Calculated results with some random noise added

1. TiO2 in P42/mnm, Cl interstitial [+1], rutile: approximate HSE06 rate-limiting migration barrier (along [0 0 1]) 0.49 eV